Predictions of a model fitted to DFT for real and hypothetical materials (not calculations).

We ran ML-r²SCAN+rVV10 on monoclinic Ti6InReTe2 in C2 and found that its mean atomic volume is 18.8 A^3/atom.

We ran ML-r²SCAN on hexagonal Ta2NiAg3 in P6_3/mmc and found that its interband imaginary permittivity ε″ at 5 eV is 7.15.